# Output of a DFT surrogate for known or invented materials (not calculations)

When NiAs on 6H-SiC(0001̄) is calculated with ML-r²SCAN, the interfacial energy per unit area (γ_int) is 1.5 J m-2. We ran ML-r²SCAN on CrPt₃ on 4H-SiC(0001̄) and found that its interfacial energy per unit area (γ_int) is 0.2 J m-2. We ran ML-r²SCAN on TaPd3 on diamond(111) and found that its interfacial energy per unit area (γ_int) is 3.8 J m-2. When TaC on CdTe(001) is calculated with ML-r²SCAN, the interfacial energy per unit area (γ_int) is 1.3 J m-2.